Task: estimate the ML-r2SCAN + SOC result for Cs4AuBr2Cl (P2/m).
Answer: conduction spin splitting coefficient α 0.000 eV Å